scandium trichloride (ScCl3) (#167) by ML-r²SCAN → F_vib(600 K) -152 meV atom⁻¹
EuLa2O4I (#123) by ML-r²SCAN → F_vib(600 K) -123 meV atom⁻¹
PbSc4Hf2O12 (#2) by ML-r²SCAN → F_vib(600 K) -45 meV atom⁻¹
HgMnO4 (#14) by ML-r²SCAN → F_vib(600 K) -84 meV atom⁻¹
SrPt2SnSi (#129) by ML-r²SCAN → F_vib(600 K) -195 meV atom⁻¹
LiFe7As2C3 (P4/nmm) by ML-r²SCAN → F_vib(600 K) -81 meV atom⁻¹
Li5CoF8 (#82) by ML-r²SCAN → F_vib(600 K) -54 meV atom⁻¹
Rb2MgCr2O8 (R-3m) by ML-r²SCAN → F_vib(600 K) -68 meV atom⁻¹